Compound	Space group	System	Theory	Migration barrier E_m [eV]
Cu2Te3	C2/m, monoclinic	Te(i) diffusion, path: the easiest	ML-r²SCAN+rVV10 on a learned potential's paths	0.2
YHf2VO8	I-42m	Y migration by the interstitial mechanism, charge: 2, path: the easiest	ML-HSE06 on a learned potential's paths	1.1
Ca3Ge2As4	P21/c, monoclinic	Ca vacancy migration, ion charge: 2, path: the easiest	ML-r²SCAN+rVV10 on a learned potential's paths	1.2
nickel metasilicate (NiSiO3)	P21/c, monoclinic	Ni vacancy migration, ion charge: 3, path: the easiest	ML-r²SCAN on a learned potential's paths	1.4
tetragonal dimagnesium titanate	-	O vacancy migration, ion charge: -2, path: the easiest	ML-r²SCAN on a learned potential's paths	0.8
C4H7O4N7	I4mm, tetragonal	N vacancy migration, ion charge: 2, path: the easiest	ML-HSE06 on a learned potential's paths	1.0
Na6TiTe3O11	Cm, monoclinic	Na vacancy migration, ion charge: 1, path: the easiest	ML-r²SCAN on a learned potential's paths	0.5
distrontium nitride (Sr2N)	R-3m, rhombohedral	Sr(i) diffusion, path: the easiest	ML-r²SCAN+rVV10 on a learned potential's paths	0.5
Ti2MoAs5	Cm	Ti migration by the interstitial mechanism, path: the easiest	ML-r²SCAN+rVV10 on a learned potential's paths	0.9
Sr2Rh2Cu	Fdd2	Rh migration by the interstitial mechanism, path: the easiest	ML-r²SCAN on a learned potential's paths	0.6
barium copper tin selenide (BaCu2SnSe4)	Ama2, orthorhombic	Cu vacancy migration, ion charge: 2, path: the easiest	ML-HSE06 on a learned potential's paths	0.9
zinc diarsenide (ZnAs2)	C2/c, monoclinic	Zn vacancy migration, path: the easiest	ML-r²SCAN on a learned potential's paths	1.2